Neural-network predictions for known or invented materials (not simulated directly).

With ML-r²SCAN, we obtain for HoBe13 [Fm-3c] a plasma frequency ωp of 4.20 eV.

With ML-r2SCAN with hybrid band edges, we obtain for the a-La0.8Y0.2O1.29N0.14/AlGaAs2 heterojunction (remark: a learned potential made the glass; this method failed a lab check) a conduction band offset of La0.8Y0.2O1.29N0.14 with respect to AlGaAs2 of 0.97 eV.

With ML-r²SCAN, we obtain for the neutral point defect V_Ag in cubic AgSr3O4 [Pm-3m, no. 221] (under silver-rich conditions) a formation energy E_f of 0.85 eV.

With ML-DD-RSH-CAM, we obtain for F vacancy in Li2PdF6 [Fm-3m] (remark: further charges may be stable) a (+/0) charge transition level above the VBM of 3.62 eV.

Calculations on the a-Al0.6Si0.4O1.7/GaN heterojunction with ML-r2SCAN with hybrid band edges (remark: a learned potential made the glass; this method failed a lab check) yield a conduction band offset of Al0.6Si0.4O1.7 with respect to GaN of 3.47 eV.

Calculations on amorphous Mg25.9Si9.9Nb5.3O58.9 with ML-r2SCAN+rVV10 (remark: a learned potential made the glass) yield a modulus of elasticity in tension of 109 GPa.

Calculations on CsBaSeUO7 [Imma] (temperature: 300) with ML-r²SCAN yield a mean κ_lat at room temperature with no phonon–isotope scattering (r2SCAN phonon BTE) of 1.81 W/(m·K).

Calculations on the (101) surface of tetragonal Ti3Sr7O2 [I4/mmm, no. 139] with ML-r2SCAN+rVV10 yield a work function Φ of 2.70 eV.

Calculations on tetragonal Al3Co2Mg [P4/mmm, no. 123] with ML-r²SCAN yield a room-temperature resistivity of 10.1 uOhm cm.

With ML-r2SCAN with HSE06's shift, we obtain for amorphous Si21.2B12.8Ca6O45N15 (remark: a learned potential made the glass; this method failed a lab check) a predicted Tauc optical gap of 5.59 eV.

With ML-r²SCAN, we obtain for Zr4Pt2In5 [P2/m] a predicted band-gap energy of 0.00 eV.

Calculations on the (100) surface of MnCoP2 [Pmn21] with ML-r2SCAN+rVV10 yield a work function Φ of 5.00 eV.